# Estimates from a network trained on simulations for real and hypothetical materials

We ran ML-r2SCAN+rVV10 with HSE06 band edges on I4/mmm Na$_{4}$OI$_{2}$(001) on a R$\bar{3}$m RbYS$_{2}$(10$\bar{1}$4) substrate and found that its valence-band offset (Na$_{4}$OI$_{2}$ minus RbYS$_{2}$) is 0.03 eV.
When the (112) surface of Cd2TeSe [P-4m2] is calculated with ML-r2SCAN+rVV10, the ionization potential (IP) is 5.72 eV.
When Eu$_{3}$Y$_{2}$Zn$_{5}$Ag$_{3}$ [P$\bar{1}$] is calculated with ML-r²SCAN, the estimated bandgap energy is 0.00 eV.
When Cs$_{2}$Na$_{33}$Ca$_{2}$Hf$_{3}$P$_{17}$ [C2/c] is calculated with ML-r²SCAN (remark: without LO-TO splitting), the highest optical phonon frequency at Γ is 366 cm^-1.
When Pnma LaScO$_{3}$(100) contacted by P4/mbm Hf$_{3}$Si$_{2}$(110) is calculated with ML-r2SCAN+rVV10 with HSE06 band edges (remark: this method failed a lab check), the n-SBH is 1.53 eV.
When AuCu on CdTe(001) is calculated with ML-r2SCAN with HSE06 band edges (remark: this method failed a lab check), the n-SBH is 0.39 eV.
We ran ML-r²SCAN on Ca$_{2}$MoO$_{5}$ [P2$_{1}$2$_{1}$2$_{1}$] and found that its ion-clamped dielectric constant is 4.04.
When I$\bar{4}$2m Cu$_{2}$CdSiTe$_{4}$(001) on a F$\bar{4}$3m ScNiBi(110) substrate, fit 2 is calculated with ML-r2SCAN+rVV10 with HSE06 band edges, the valence-band offset (Cu$_{2}$CdSiTe$_{4}$ minus ScNiBi) is -0.72 eV.
When I$\bar{4}$2d CuAlSe$_{2}$(110) on a P6$_{3}$/mmc BN(0001) substrate is calculated with ML-r2SCAN+rVV10 with HSE06 band edges, the valence-band offset (CuAlSe$_{2}$ minus BN) is 0.88 eV.
We ran ML-r2SCAN+rVV10 on bilayer AgTe (remark: this method failed a lab check) and found that its W$_{sep}$ is 0.366 J/m2.
We ran ML-HSE06 + SOC on In0.4375Al0.5625Sb/Ga0.5625Al0.4375As0.3125Sb0.6875 on InAs(001) (remark: this method failed a lab check) and found that its conduction-band offset (Ga$_{0.5625}$Al$_{0.4375}$As$_{0.3125}$Sb$_{0.6875}$ minus In$_{0.4375}$Al$_{0.5625}$Sb) is -0.28 eV.
When monoclinic KMnO3 [C2/c] is calculated with ML-r2SCAN+U, the hole effective mass is 8.9 m0.